Machine-learning estimates, not calculations

surrogate r2SCAN+rVV10 gives ZnF$_2$(101) covered by IrSi(011) (remark: this method failed a lab check: work of separation) a work of separation of 0.9 J/m². surrogate r2SCAN+rVV10 gives Pm-3m SrMg(110) on P4/mbm Nb3Si2(110) a work of separation of 2.37 J/m². surrogate r2SCAN+rVV10 predicts that TeO$_3$(11-20) covered by KrF$_2$(112) has a work of separation of 0.73 J/m². surrogate r2SCAN+rVV10 predicts that MgAl$_2$O$_4$(110) covered by LiH(100) has a work of separation of 0.77 J/m². surrogate r2SCAN+rVV10 predicts that P42/mnm RuO2(101) on R-3m Bi2Te3(0001) (remark: this method failed a lab check: work of separation) has a work of separation of 0.36 J/m². surrogate r2SCAN+rVV10 predicts that Cu$_2$S(101) covered by ThSe(100) (remark: this method failed a lab check: work of separation) has a work of separation of 1.03 J/m². surrogate r2SCAN+rVV10 gives NiSi$_3$P$_4$(100) covered by ScB$_{12}$(100) (remark: this method failed a lab check: work of separation) a work of separation of 2.35 J/m². surrogate r2SCAN+rVV10 gives BaWO$_4$(001) covered by NbRh$_3$(100) (remark: this method failed a lab check: work of separation) a work of separation of 1.69 J/m². surrogate r2SCAN+rVV10 gives I4/mmm In(001) on P63/mmc Os(0001) a work of separation of 2.88 J/m². surrogate r2SCAN+rVV10 gives PrCd(100) covered by Ni(111) a work of separation of 3.47 J/m². surrogate r2SCAN+rVV10 predicts that the interface between CuAu(101) and RhSi(001) (remark: this method has passed no lab check, and failed one on pairs that react) has a work of separation of 2.52 J/m². surrogate r2SCAN+rVV10 predicts that Sb$_2$Te$_3$(0001) covered by Ti$_2$O(01-11) (remark: this method failed a lab check: work of separation) has a work of separation of 1.69 J/m². surrogate r2SCAN+rVV10 predicts that Ti$_2$GaC(0001) covered by Pt(111) has a work of separation of 6.16 J/m². surrogate r2SCAN+rVV10 predicts that P-3m1 MgI2(0001) on P-3m1 SrMg2N2(10-11) has a work of separation of 0.24 J/m². surrogate r2SCAN+rVV10 predicts that rhombohedral Al$_2$O$_3$(01-12) covered by Cd(0001) (remark: this method failed a lab check: work of separation) has a work of separation of 0.62 J/m². surrogate r2SCAN+rVV10 gives BaZrN$_2$(001) covered by SrTl(110) (remark: this method failed a lab check: work of separation) a work of separation of 0.64 J/m². surrogate r2SCAN+rVV10 predicts that Ti$_4$O$_5$(100) covered by PtSn(10-11) has a work of separation of 2.88 J/m². surrogate r2SCAN+rVV10 gives Cr(110) covered by V$_2$AlC(0001) a work of separation of 4.82 J/m². surrogate r2SCAN+rVV10 predicts that the interface between Ni(111) and MgTiO$_3$(10−14) (remark: this method failed a lab check: a work of adhesion's change between two substrates) has a work of separation of 1.28 J/m². surrogate r2SCAN+rVV10 gives BiCuS$_2$(001) covered by BaAgSb(10-10) a work of separation of 0.81 J/m². surrogate r2SCAN+rVV10 predicts that P-1 Nb2Se9(001) on Fdd2 Ba3P4(010) has a work of separation of 0.85 J/m². surrogate r2SCAN+rVV10 gives Pm-3m ThRh3(111) on P-3m1 Mg3Nb6O11(0001) (remark: this method failed a lab check: work of separation) a work of separation of 2.3 J/m². surrogate r2SCAN+rVV10 predicts that Cu$_6$Sn$_5$(001) covered by TmMg(110) has a work of separation of 2.66 J/m². surrogate r2SCAN+rVV10 gives hexagonal Si$_3$N$_4$(0001) covered by PtSe$_2$(0001) (remark: this method failed a lab check: work of separation) a work of separation of 0.75 J/m².